## Ta7Nb2Pd (P-1)
ML-r2SCAN results
interband ε2 at 0.75 eV: 80